# Surrogate-model predictions (not first-principles results)

| formula | symmetry | theory | remark | result |
|---|---|---|---|---|
| a-La–Si–Ti–O (17.8 at.% La, 16 at.% Si, 2.5 at.% Ti and 63.7 at.% O) | - | ML-r²SCAN | a learned potential made the glass | predicted band gap Eg including band-tail states 3.9 eV |
| a-Ti–Al–Zr–O (17.3 at.% Ti, 12.4 at.% Al, 5.7 at.% Zr and 64.6 at.% O) | - | ML-r2SCAN+rVV10 | a learned potential made the glass | modulus of elasticity 139 GPa |
| Zn2As2O7 | #15 | ML-r2SCAN+rVV10 | - | shear modulus μ 39 GPa |
| a-Sn–Mg–O (31.5 at.% Sn, 2.7 at.% Mg and 65.8 at.% O) | - | ML-r2SCAN+rVV10 | a learned potential made the glass | modulus of elasticity 129 GPa |
| V2MgGeSe4 | #82 | ML-r2SCANh | - | optical dielectric constant 10 |
| Cd0.1875Mg0.8125Se/In0.8125Ga0.1875As0.8125Sb0.1875 on InP(001) | - | ML-HSE06 + SOC | this method failed a lab check | conduction band step from Cd0.1875Mg0.8125Se to In0.8125Ga0.1875As0.8125Sb0.1875 -0.9 eV |
| Tl3VSe4 | #217 | ML-G0W0 with spin-orbit coupling | - | predicted electronic band gap 2.3 eV |
| amorphous P46Sb16Te33Se5 | - | ML-r2SCAN+rVV10 | a learned potential made the glass | modulus of elasticity 24 GPa |
| Mo8N5 | #6 | ML-r²SCAN | - | room-temperature resistivity 50 uOhm cm |
| Ba0.5Pb0.5Hf0.75Ge0.25O3–BiScO3 heterointerface on a (001) GdScO3 substrate | - | an ML model of a dielectric-dependent hybrid + SOC | this method failed a lab check | conduction band step from Ba0.5Pb0.5Hf0.75Ge0.25O3 to BiScO3 -0.3 eV |
| a-GeAsTeS (atomic ratio Ge:As:Te:S = 7:14:20:59) | - | ML-HSE | a learned potential made the glass | predicted energy gap excluding band tails 2.1 eV |
| cubic YN(100) contacted by hexagonal Hf5Si3(0001) | - | ML-r2SCAN+rVV10 with HSE06 band edges | this method failed a lab check | barrier height ΦBn -0.3 eV |